Estimated by a model fitted to DFT

Q: What does ML-predicted r2SCAN give for vacancy-mediated tantalum diffusion in SiC (space group P63mc) (4H, on C's site, paired with a vacancy of C, charge +2)?
A: The energy barrier for diffusion (excluding formation) is 5.67 eV.

Q: What does ML-HSE06 give for Ba on Zr's site next to C on O's site in monoclinic ZrO2?
A: The pair binding energy (Ba_Zr(-2) + C_O(+4) → Ba_Zr–C_O(+2)) is 3.06 eV.

Q: What does ML-predicted HSE06 give for the Fe_Ga-N_Sb complex in zinc-blende GaSb?
A: The binding energy of the -1 complex is 0.35 eV.

Q: What does ML-estimated HSE06 give for the Na_Mo-Zn_Mo complex in 2H-MoS2 (space group P63/mmc)?
A: The complex binding energy for total charge -3 is 0.4 eV.

Q: What does ML-estimated HSE06 give for the first-neighbour pair formed by the Ga-on-Ge substitution and a single O interstitial in germanium?
A: The fixed-charge binding energy for Ga_Ge(-1) + O_i(0) → Ga_Ge–O_i(-1) is 0.12 eV.

Q: What does estimated r2SCAN give for Ta atom at an interstitial site, q = +3 in bixbyite In2O3?
A: The kinetic barrier to long-range diffusion is 1.77 eV.

Q: What does ML-predicted HSE06 give for a missing Hf atom beside a P atom occupying a Hf site in monoclinic HfO2?
A: The binding energy (positive if they attract) (Fermi level at mid-gap) is 2.22 eV.

Q: What does ML-predicted HSE06 give for a Mg_Zn substitution next to tantalum on the zinc site in wurtzite ZnO?
A: The binding energy (positive if they attract) (Fermi level at the conduction band's bottom) is 0.01 eV.

Q: What does ML-HSE06 give for Ca on Zr's site next to Li on Hf's site in HfZrO4 (space group Pc) (an ordered alloy)?
A: The pair binding energy for a Fermi level at mid-gap is -0.73 eV.

Q: What does estimated HSE06 give for a complex of Zr occupying one Al site and Y occupying one Al site at nearest-neighbour separation in α-Al2O3 (space group R-3c)?
A: The binding energy (positive if they attract) (Y_Al(0) + Zr_Al(0) → Y_Al–Zr_Al(0)) is 0.36 eV.

Task: estimate the ML-estimated HSE06 result for the P_F-Mn_i complex in fluorite CaF2.
Answer: neutral-state association energy 3.7 eV

Task: estimate the ML-estimated HSE06 result for the first-neighbour pair formed by a single Be atom replacing Ga and substitutional Ca on the Ga site in zinc-blende GaAs (space group F-43m).
Answer: binding energy (positive if they attract) (Be_Ga(-1) + Ca_Ga(-1) + h⁺ → Be_Ga–Ca_Ga(-1)) 0.1 eV

Task: estimate the estimated r2SCAN result for F migration by the interstitial mechanism in Au (space group Fm-3m) (fcc).
Answer: migration barrier 0.35 eV

Task: estimate the surrogate HSE06 result for Y on Ga's site next to interstitial N in wurtzite GaN (remark: shallow levels aren't counted).
Answer: +3/+2 charge-state transition energy above the VBM 0.09 eV

Task: estimate the ML-predicted HSE06 result for a F_N substitution beside copper in place of one boron atom in h-BN (space group P63/mmc).
Answer: binding energy of the neutral pair 6.47 eV

Task: estimate the estimated HSE06 result for an extra Ni atom between lattice sites directly beside Sc on the Si sublattice in silicon.
Answer: binding energy for Sc_Si(+1) + Ni_i(0) → Sc_Si–Ni_i(+1) 0.97 eV

Task: estimate the surrogate HSE06 result for As in place of one N atom next to Si replacing an Al atom in wurtzite AlN.
Answer: fixed-charge binding energy for As_N(0) + Si_Al(+1) → As_N–Si_Al(+1) 0.35 eV

Task: estimate the ML-estimated HSE06 result for a complex of arsenic substituting for boron and a nickel atom occupying a boron site in cubic BAs (space group F-43m).
Answer: binding energy for As_B(0) + Ni_B(-1) → As_B–Ni_B(-1) 0.24 eV

Q: What does surrogate HSE06 give for Na occupying one Mg site paired with substitutional C on the O site at nearest-neighbour distance in MgO (space group Fm-3m)?
A: The binding energy (positive if they attract) (C_O(-2) + Na_Mg(-1) → C_O–Na_Mg(-3)) is -1.06 eV.

Task: estimate the estimated HSE06 result for a zinc vacancy beside antimony replacing a gallium atom in crystalline InGaZnO4, with Ga and Zn ordered in rows.
Answer: complex binding energy with E_F at mid-gap 1.68 eV

Q: What does estimated HSE06 give for the K-on-Ti substitution and one Be atom in an interstitial position side by side in anatase TiO2?
A: The energy lowering upon pairing, K_Ti(+1) + Be_i(+2) → K_Ti–Be_i(+3) is -0.04 eV.

Q: What does ML-estimated r2SCAN give for Mn_int with charge +2 in GaP (zinc-blende)?
A: The diffusion barrier is 0.9 eV.

Q: What does ML-estimated HSE06 give for the first-neighbour pair formed by the Sn-on-Ge substitution and substitutional F on the Si site in zinc-blende SiGe (space group F-43m) (an ordered alloy) (remark: shallow levels aren't counted)?
A: The thermodynamic charge transition level (0/-1) from the valence band is 0.72 eV.

Task: estimate the estimated r2SCAN result for the Cu_C–V_C complex, q = 0 in diamond.
Answer: kinetic barrier to long-range diffusion 7.24 eV